The following values are all machine-learning estimates of the named functional's results, rather than calculations or measurements. Some random noise has been added.

With the ML-predicted r2SCAN functional, the dopant segregation energy (best interface site relative to the semiconductor interior, negative if the interface is preferred) for C on a host lattice site at the interface that Si(110) forms with HfGe (remark: an idealized interface) works out to -1.51 eV.
The ML-predicted HSE06 complex binding energy (sum of the two neutral formation energies minus that of the neutral pair) for SiGe, ordered as zinc blende (the real alloy is random) with P at a site normally held by Ge sitting right next to Be on the Si sublattice is about 1.8 eV.
As for Au(111)/C49-type TiSi2(010) with Si at 7.2 atoms per nm² between film and substrate (remark: this method has passed no lab check, and failed one on pairs that react), the work of separation (relaxed separated slabs minus the joined interface, per unit area, with the impurity on its preferred side) with ML-predicted r2SCAN+rVV10 comes out at 2.2 J/m².
With ML-predicted HSE06, the pairing energy (isolated neutral defects minus neutral pair, positive if bound) for Te at a site normally held by S immediately neighbouring an added Hf atom on top of the layer in monolayer MoS2 is about -1.0 eV.
Entry for an interface between Pt3In and Si(110) containing one Bi atom in place of a host Si atom (remark: an idealized interface): ML-predicted r2SCAN interfacial dopant segregation energy = about -1.2 eV.
Next is a single Re atom replacing Si and Ag substituting for Si in adjacent positions in the Si (Fd-3m) lattice (remark: all defects neutral), where ML-predicted HSE06 puts the defect-pair binding energy at 0.3 eV.
If ML-predicted HSE06 is used for a vacancy with one As and three N on neighbouring lattice sites in silicon, the resulting total binding energy (fully separated minus clustered, neutral charge states throughout) is 9.3 eV.
Estimated bulk-to-interface segregation energy for the Au interstitial at the interface of Si3Ge(001) with an overlayer of amorphous Ga2O3 (remark: an idealized interface; a learned potential made the glass) (ML-predicted r2SCAN): -1.7 eV.
Within ML-predicted r2SCAN, the bulk-to-interface transfer energy (dopant energy at the best interface site minus that in the semiconductor) for Se on the Ge sublattice sitting between the Pb film and the Ge(001) surface (remark: an idealized interface) comes to -2.98 eV.
We report the ML-predicted HSE06 neutral-state binding energy for the 1NN complex of the F-on-As substitution with an extra N atom between lattice sites in BAs (F-43m) as 4.0 eV.
Using ML-predicted r2SCAN, we find that the separation energy per unit area (after relaxation, impurity kept on the side that minimizes the energy) for the Al(001)/β-gallia-type Ga2O3(010) stack with 1.2e15 Mg atoms per square centimetre between the layers (remark: not checked against measurements) is 1.46 J/m2.
The ML-predicted HSE06 value of the binding energy (separated minus paired, all defects neutral) for a single Ga vacancy as a nearest neighbour of the Cl_i defect in InGaAs2 (P-4m2) is 1.6 eV.
The ML-predicted HSE06 value of the binding energy (energy released when two neutral defects form a neutral pair) for one Al atom in an interstitial position and Ru on the Si sublattice on neighbouring sites in silicon is about 2.4 eV.
The work of adhesion (energy per area to part the interface into relaxed surfaces, leaving the impurity where the energy is lower) obtained with ML-predicted r2SCAN for the In(101)/ZrSi2(001) (C49 structure) boundary decorated with 2.7 atoms/nm² of F (remark: not checked against measurements) is 1.0 J/m².
We consider the Re(0001)/Si3N4(0001) (β-silicon nitride structure) junction incorporating 0.71 ML of H (remark: not checked against measurements), for which the ML-predicted r2SCAN relaxed separation energy per unit area is 1.5 J/m².
